Estimated by a model fitted to DFT

tungsten(111) [Pm$\bar{3}$n]/nickel(111) [Fm$\bar{3}$m] interface / ML-r2SCAN+rVV10 / separation work: 4.9 J m⁻²
P-6m2 TaN(10-10) on Pm-3m VTc(111) / ML-r2SCAN+rVV10 / separation work: 3.24 J m⁻²
strontium hafnate (001) (orthorhombic perovskite structure)–Al$_{3}$Sc(111) interface / ML-r2SCAN+rVV10 (remark: this method failed a lab check: a work of adhesion's change between two substrates) / ideal work of separation (W$_{sep}$): 1.3 J m⁻²
Ti-terminated calcium titanate (010) (orthorhombic perovskite structure)–tungsten(110) interface / ML-r2SCAN+rVV10 (remark: this method failed a lab check: a work of adhesion's change between two substrates) / ideal work of separation (W$_{sep}$): 2.67 J m⁻²
Y$_{3}$Ge$_{5}$(010) [Fdd2]/LaGa$_{2}$(0001) [P6/mmm] interface / ML-r2SCAN+rVV10 / separation work: 1.96 J m⁻²
P6/mmm FeSn(10-10) on P4/mbm Nb3B2(111) / ML-r2SCAN+rVV10 / separation work: 3.77 J m⁻²
Fm-3m AgCl(110) on Cc Cu2GeSe3(010) / ML-r2SCAN+rVV10 / separation work: 0.78 J m⁻²
niobium nitride (10$\bar{1}$1) [P$\bar{6}$m2]/osmium diphosphide (001) [Pnnm] interface / ML-r2SCAN+rVV10 (remark: this method failed a lab check: work of separation) / separation work: 3.58 J m⁻²
boron nitride (0001) (layered boron nitride structure)–CuZn(110) interface / ML-r2SCAN+rVV10 (remark: this method failed its lab check) / ideal work of separation (W$_{sep}$): 0.37 J m⁻²
Fm-3m KBr(100) on P-3m1 CaMg2Bi2(10-11) / ML-r2SCAN+rVV10 / separation work: 0.34 J m⁻²
Fm-3m DyH2(111) on P4/mmm TaRu(101) / ML-r2SCAN+rVV10 / separation work: 2.7 J m⁻²
tantalum disilicide (0001) [P6$_{4}$22]/tantalum(111) [Im$\bar{3}$m] interface / ML-r2SCAN+rVV10 / separation work: 4.87 J m⁻²
magnesium selenide (100) [Fm$\bar{3}$m]/cesium auride (100) [Pm$\bar{3}$m] interface / ML-r2SCAN+rVV10 / separation work: 0.43 J m⁻²
chromium aluminum carbide (0001) [P6$_{3}$/mmc]/YPt$_{3}$(100) [Pm$\bar{3}$m] interface / ML-r2SCAN+rVV10 / separation work: 5.37 J m⁻²
YIr$_{2}$(111) [Fd$\bar{3}$m]/cesium hexafluorogermanate (111) [Fm$\bar{3}$m] interface / ML-r2SCAN+rVV10 (remark: this method failed a lab check: work of separation) / separation work: 0.75 J m⁻²
Nb$_{3}$Au(111) [Pm$\bar{3}$n]/praseodymium nitride (100) [Fm$\bar{3}$m] interface / ML-r2SCAN+rVV10 (remark: this method failed a lab check: work of separation) / separation work: 2.51 J m⁻²